Calculated results with some random noise added

At the approximate HSE06 level, C on O's site next to W on Hf's site in m-HfO2 (remark: C_O–W_Hf can rearrange into a lower defect) shows a (+2/0) level measured from the valence band maximum of 2.32 eV.